FeInAg2O4(10-10) (space group P-3m1, #164) | an ML model of the study of adsorption in HSE06 (starting from r2SCAN's structures) | hydrogen adsorption energy calculated with the HSE06 hybrid functional -0.40 eV
GaCd2LiS4(230) (space group Pmn2_1, #31) | ML-DFT-r2SCAN | r2SCAN-calculated adsorption energy E_ads for OH 1.13 eV
DyEu6Pr3Si6(11-20) (space group P6_3/mcm, #193) | ML-RPBE | RPBE adsorption energy of S -2.95 eV
Cu5Fe5La2(001) (space group Pmmm, #47) | ML-RPBE | RPBE adsorption energy of N -1.32 eV
Cs3SbBr (space group C2/m), (001) surface | an ML model of the study of adsorption in HSE06 (starting from r2SCAN's structures) | CH3 adsorption energy (HSE06) 1.09 eV
CrIn2Ga4Hg2 (space group R3m), (01-18) surface | ML-RPBE | RPBE adsorption energy of H 0.17 eV
Mn3Pt4Ge (space group I4/mmm), (101) surface | ML-RPBE | RPBE adsorption energy of H -0.31 eV
In3GaAs4 (space group P-43m), (100) surface | an ML model of the study of adsorption in HSE06+D4 (starting from r2SCAN's structures) | H* adsorption energy ΔE_ads (hybrid DFT, HSE06+D4) 0.32 eV
SiNi2P(010) (space group Pbca, #61) | ML-RPBE | RPBE adsorption energy of O -0.07 eV
Be3BaO4(11-20) (space group P-62c, #190) | an ML model of the study of adsorption in HSE06 (starting from r2SCAN's structures) | fluorine adsorption energy calculated with the HSE06 hybrid functional 0.27 eV
Zn2SiO4-II(110) | an ML model of the study of adsorption in HSE06+D4 (starting from r2SCAN's structures) | F* adsorption energy ΔE_ads (hybrid DFT, HSE06+D4) 1.33 eV
PtNiCs4P4(010) (space group Amm2, #38) | an ML model of the study of adsorption in HSE06+D4 (starting from r2SCAN+rVV10's structures) | H* adsorption energy ΔE_ads (hybrid DFT, HSE06+D4) 0.01 eV
BiAl2P(101) (space group I-42d, #122) | ML-RPBE | RPBE adsorption energy of N 0.26 eV
Zr8N7 (space group C2/m), (110) surface | ML-RPBE | energy of adsorption of OH (GGA-RPBE) -2.03 eV
Pd5Bi2 (space group Ibam), (110) surface | ML-DFT-r2SCAN | r²SCAN adsorption energy of H -0.41 eV
AuRhLa4(101) (space group P4/mcc, #124) | ML-RPBE | RPBE adsorption energy of H -0.67 eV